Machine-learning estimates, not calculations

Q: What does estimated HSE give for the (Coᵢ + Au_Si) complex in c-Si?
A: The E_bind for (Au_Si-Coᵢ)[-1] formed from Au_Si[-1] + Coᵢ[0] (positive if bound) is 1.36 eV.

Q: What does ML-estimated HSE give for the (Y_Mg + Na_Mg) complex in B1 MgO?
A: The E_bind for neutral pair from neutral constituents (positive if bound) is 6.6 eV.